Machine-learning estimates for real and hypothetical materials.

We ran ML-r2SCAN meta-GGA on In and Au on each other's sites in Th2Al4In3Au6 (Pnma) (charge: 0) and found that its antisite pair formation energy (nearby sites) is 0.8 eV.

We ran ML-r2SCAN+U on the Gd2 O5 V1(010) surface (Pna2_1) and found that its specific surface energy is 1.1 J m⁻².

When the (20-1) surface of Ca2VTe4 (C2/m) is calculated with ML-r2SCAN meta-GGA, the vacuum work function is 4.9 eV.

When melt-quenched amorphous SiO2-SrO-Y2O3 (molar ratio 87.5:8.3:4.2) is calculated with ML-r2SCAN with HSE06's shift (remark: a learned potential made the glass; this method failed a lab check), the predicted Eg (Tauc) is 6.8 eV.

When Fe1 La1 O6 Sn1 Zn1 (P2_1/c) is calculated with ML-r2SCAN+U, the average linear thermal expansivity at room temperature is 8 ppm/°C.

When Ca2 Fe7 (R-3m) is calculated with ML-r2SCAN meta-GGA, the modulus of rigidity (G) is 42 GPa.

We ran ML-r2SCAN meta-GGA on Ba at infinite dilution in Hf (P6_3/mmc) and found that its E_sol relative to the pure solute element is 3.1 eV.

When a vacancy on the magnesium sublattice in Cd1 Mg1 P4 Sn2 (I-4) is calculated with ML-DD-RSH-CAM (remark: further charges may be stable), the charge-state transition level (+/0) referenced to the VBM is 0.8 eV.

We ran ML-r2SCAN meta-GGA on Ni2 Sn3 Y1 (Pm) and found that its plasma energy is 4.1 eV.

When FrAuSF (Cmme) is calculated with ML-r2SCAN meta-GGA, the enthalpy of formation is -1.4 eV per atom.

We ran ML-r2SCAN with HSE06 band edges on Au on B's site in Na3BP2 (P21/c) (in the growth that favours it most) (remark: further charges may be stable) and found that its E_form (EF at midgap) is 1.4 eV.

We ran ML-r2SCAN meta-GGA on Rh3 Sn1 (P6_3/mmc) and found that its bulk modulus is 221 GPa.